# Surrogate-model predictions

| Formula | Theory | Remark | Result |
|---|---|---|---|
| H-terminated diamond(001)/AuCu interface | ML-r²SCAN with HSE06 band edges | this method failed a lab check | n-type Schottky barrier 4.91 eV |
| junction between Sr0.5Ca0.5Zr0.5Ti0.5O3 and Y0.5Bi0.5Sc0.75Lu0.25O3, pseudomorphic on KTaO3(001) | an ML model of a dielectric-dependent hybrid with spin–orbit coupling | this method failed a lab check | conduction band offset of Y0.5Bi0.5Sc0.75Lu0.25O3 with respect to Sr0.5Ca0.5Zr0.5Ti0.5O3 0.79 eV |